| compound | space group | theory | e⁻ polaron binding energy [meV] |
|---|---|---|---|
| NaErGeO4 | #62 | ML-DFT-r2SCAN | 132 |